Rough figures, taken from calculations and perturbed at random.

Q: What is the approximate r²SCAN work of separation W_sep without relaxation for amorphous alumina covered by Bi3Ta (remark: a learned potential made the glass)? A: about 0.02 J/m².
At the approximate r²SCAN level, the work of separation W_sep without relaxation for amorphous silica covered by Y3Mo (remark: a learned potential made the glass) is 2.44 J/m².
Using approximate r²SCAN, we find that the work of separation W_sep without relaxation for amorphous hafnium silicate covered by crystalline Mo3TaC4, with 4.5 interfacial O atoms per nm² (remark: a learned potential made the glass) is 1.3 J/m².
When amorphous alumina covered by Mo3Ti (remark: a learned potential made the glass) is treated with approximate r²SCAN, the work of separation W_sep without relaxation is about 2.79 J/m².
Based on approximate r2SCAN+rVV10, the ideal work of separation (unrelaxed) for WSSe monolayer (S side down) in contact with titanium ditelluride is estimated at about 0.00 J/m².
Approximate r²SCAN predicts the work of separation W_sep without relaxation for amorphous hafnium oxide covered by Pb3Nb (remark: a learned potential made the glass) to be about 0.17 J/m².
For the ideal work of separation (unrelaxed) for monolayer ZrS2 on Sn(101), the approximate r2SCAN+rVV10 value is 0.35 J/m².
For amorphous hafnium oxide covered by largely disordered Au3Ir, with 4.5 interfacial O atoms per nm² (remark: a learned potential made the glass), we find the approximate r²SCAN work of separation W_sep without relaxation to be about 2.6 J/m².
The approximate r2SCAN+rVV10 result for the ideal work of separation (unrelaxed) of gallium(II) sulfide monolayer in contact with zinc(0001) is about 0.47 J/m².
What does approximate r²SCAN give for the work of separation W_sep without relaxation of amorphous hafnium oxide covered by crystalline Mo3Hf, with 2 interfacial O atoms per nm² (remark: a learned potential made the glass)? 2.77 J/m².
Our approximate r²SCAN estimate of the work of separation W_sep without relaxation for amorphous zirconia covered by crystalline NbPd, with 2 interfacial O atoms per nm² (remark: a learned potential made the glass) is about 3.49 J/m².
For WSi2N4 monolayer in contact with antimony(0001), approximate r2SCAN+rVV10 gives the ideal work of separation (unrelaxed) as about 0.6 J/m².
What does approximate r²SCAN give for the work of separation W_sep without relaxation of amorphous alumina covered by Sc3Ti (remark: a learned potential made the glass)? about 3.83 J/m².
System: monolayer WSSe (S side down) on NiSi2(111); functional: approximate r2SCAN+rVV10; ideal work of separation (unrelaxed): about 0.27 J/m².
With approximate r²SCAN, the work of separation W_sep without relaxation for amorphous alumina covered by largely disordered LaTl (remark: a learned potential made the glass) is 2.47 J/m².
For amorphous alumina covered by aluminum antimonide (remark: a learned potential made the glass), approximate r²SCAN gives the work of separation W_sep without relaxation as about 1.72 J/m².
For the work of separation W_sep without relaxation of amorphous silica covered by Hf3Re (remark: a learned potential made the glass), approximate r²SCAN yields 2.8 J/m².
